Predictions of a model fitted to DFT for materials that may not exist (not first-principles results)

[ML-r2SCAN] Mg9TiV4Rh2Au6 (Cmm2): bulk modulus −V(∂P/∂V) = 98 GPa
[ML-r2SCAN shifted to the HSE06 gap] SrAuSeF (Cmme): ideal solar cell efficiency for a 0.5 μm thick absorber with direct absorption only = 12.4 %